Machine-learning estimates, not calculations

ML-estimated r²SCAN+rVV10 gives a hcp erbium(10-11)/tetragonal Ca4Sb2O(001) junction (remark: this method failed a lab check: work of separation) a separation work of 1.16 J m-2. ML-estimated r²SCAN+rVV10 predicts that a C49 zirconium disilicide (010)/hexagonal ruthenium(10-11) junction has a separation work of 5.7 J m-2. ML-estimated r²SCAN+rVV10 gives a tetragonal molybdenum disilicide (101)/rhombohedral RbPrSe2(0001) junction (remark: this method failed a lab check: work of separation) a separation work of 0.41 J m-2. ML-estimated r²SCAN+rVV10 predicts that a trigonal SrZn2P2(10-11)/orthorhombic magnesium silicon nitride (100) junction has a separation work of 1.11 J m-2. ML-estimated r²SCAN+rVV10 gives a cubic ScPd3(110)/bcc tungsten(110) junction a separation work of 4.43 J m-2. ML-estimated r²SCAN+rVV10 gives a CsCl-type PrHg(110)/tetragonal manganese(II) fluoride (100) junction (remark: this method failed a lab check: work of separation) a separation work of 1.48 J m-2. ML-estimated r²SCAN+rVV10 predicts that an orthorhombic zirconium monosilicide (010)/tetragonal strontium orthotitanate (110) junction (remark: this method failed a lab check: work of separation) has a separation work of 0.98 J m-2. ML-estimated r²SCAN+rVV10 gives a wurtz-kesterite Ag2ZnSiS4(010)/emplectite BiCuS2(001) junction a separation work of 0.75 J m-2. ML-estimated r²SCAN+rVV10 gives I4/mcm W5Si3(110) on I4/mmm HfH2(112) a separation work of 3.27 J m-2. ML-estimated r²SCAN+rVV10 predicts that an orthorhombic ruthenium diboride (100)/fcc platinum(110) junction has a separation work of 4.73 J m-2. ML-estimated r²SCAN+rVV10 gives Cmcm SrSn(010) on P6/mmm NbAu2(11-20) a separation work of 1.78 J m-2. ML-estimated r²SCAN+rVV10 gives a bcc niobium(110)/orthorhombic BaB2Se6(001) junction (remark: this method failed a lab check: work of separation) a separation work of 2.69 J m-2. ML-estimated r²SCAN+rVV10 gives a cubic tantalum nitride (100)/β-Mn-type Mo3Al2C(100) junction a separation work of 3.97 J m-2. ML-estimated r²SCAN+rVV10 predicts that a fcc copper(110)/tetragonal Si3Ge(112) [diamond structure (110)] junction (remark: this method failed a lab check: work of separation) has a separation work of 2.77 J m-2. ML-estimated r²SCAN+rVV10 predicts that a trigonal silicon ditelluride (0001)/CsCl-type NdCd(100) junction has a separation work of 2.53 J m-2. ML-estimated r²SCAN+rVV10 predicts that an orthorhombic CaAg(001)/hexagonal vanadium phosphide (10-10) junction has a separation work of 1.8 J m-2. ML-estimated r²SCAN+rVV10 gives an orthorhombic La3TaO7(001)/spinel magnesium scandium sulfide (110) junction a separation work of 1.09 J m-2. ML-estimated r²SCAN+rVV10 predicts that Fd-3m MgAl2O4(100) on P4/nmm BiOCl(001) has a separation work of 0.82 J m-2. ML-estimated r²SCAN+rVV10 predicts that Pm-3m ScAl3(100) on P63/mmc C(0001) has a separation work of 0.41 J m-2. ML-estimated r²SCAN+rVV10 predicts that Cmcm YGe(001) on P63/mmc Sr(0001) has a separation work of 1.28 J m-2. ML-estimated r²SCAN+rVV10 gives Pbcn Mo2C(010) on Fm-3m Au(110) a separation work of 3.14 J m-2. ML-estimated r²SCAN+rVV10 gives a cubic SnF3(100)/cubic calcium sulfide (100) junction a separation work of 0.55 J m-2. ML-estimated r²SCAN+rVV10 gives Zr(0001) on Co-ended CoSi(111) (FeSi structure) (remark: this method has passed no lab check, and failed one on pairs that react) an ideal work of separation (W_sep) of 4.25 J m-2. ML-estimated r²SCAN+rVV10 predicts that a monoclinic Nb6C5(110)/cubic YbHg(110) junction has a separation work of 2.51 J m-2. ML-estimated r²SCAN+rVV10 gives a rock-salt holmium arsenide (100)/α-Pa(101) junction a separation work of 2.19 J m-2. ML-estimated r²SCAN+rVV10 predicts that a rhombohedral antimony(0001)/fcc aluminum(110) junction has a separation work of 0.71 J m-2. ML-estimated r²SCAN+rVV10 gives a triclinic HZO(110) [baddeleyite (110)]/rock-salt potassium fluoride (100) junction a separation work of 0.84 J m-2. ML-estimated r²SCAN+rVV10 predicts that a fcc palladium(110)/tetragonal molybdenum dioxide (101) junction has a separation work of 2.46 J m-2. ML-estimated r²SCAN+rVV10 predicts that a hexagonal Pt2Si3(10-10)/rhombohedral LiRhO2(10-14) junction (remark: this method failed a lab check: work of separation) has a separation work of 2.15 J m-2. ML-estimated r²SCAN+rVV10 predicts that an orthorhombic yttrium monosilicide (111)/tetragonal tin(101) junction has a separation work of 1.53 J m-2. ML-estimated r²SCAN+rVV10 gives a cubic LaMg(110)/tetragonal tin dioxide (100) junction (remark: this method failed a lab check: work of separation) a separation work of 4.93 J m-2. ML-estimated r²SCAN+rVV10 predicts that a tetragonal KInTe2(110)/tetragonal Si3Ge(210) [diamond structure (310)] junction has a separation work of 1.2 J m-2.